Approximate values from a learned model for known or invented materials:

With ML-DFT (r2SCAN), we obtain for Ca4Ga4IrPd (space group P31m) a plasma frequency of 3.5 eV.